Ti3Co2Sc3 in P4/mmm, tetragonal by ML-DFT-r2SCAN → bulk modulus K 92 GPa
RbAg2Y3F12 in P3, trigonal by ML-DFT-r2SCAN → formation energy -3.6 eV/atom